crystal & space group & method & birefringence value (Δn) at λ = 589 nm \\
\hline
CsEuI3 & Cmcm, orthorhombic & ML-r²SCAN+rVV10 shifted to the HSE06 gap & 0.0232 \\
Y6InV2S14 & P1, triclinic & ML-r²SCAN shifted to the HSE06 gap & 0.35 \\
Zn3Si4(PO4)6 & P-1, triclinic & ML-r²SCAN+U shifted to the HSE06 gap & 0.026 \\
K2ZnAlF7 & Imma, orthorhombic & ML-r²SCAN shifted to the HSE06 gap & 0.0027 \\
Na2MnSnCl6 & R-3, rhombohedral & ML-r²SCAN+U+rVV10 shifted to the HSE06 gap & 0.0146 \\
KSeO2F & P21/m & ML-r²SCAN+rVV10 shifted to the HSE06 gap & 0.26 \\
Be7Zn4CdTe12 & P21/c, monoclinic & ML-r²SCAN+rVV10 shifted to the HSE06 gap & 0.048 \\
Pb2Zn(PO4)2 & C2/m, monoclinic & ML-r²SCAN shifted to the HSE06 gap & 0.034 \\
C9H17B9FeO2 & P-1 & ML-r²SCAN+rVV10 shifted to the HSE06 gap & 0.123 \\
AgCuPt2F11 & P-1, triclinic & ML-r²SCAN shifted to the HSE06 gap & 0.216 \\
RbSn3P3 & Pmc21, orthorhombic & ML-r²SCAN+rVV10 shifted to the HSE06 gap & 0.55 \\
C5H9Bi2NaO6 & P-1, triclinic & ML-r²SCAN+rVV10 shifted to the HSE06 gap & 0.076 \\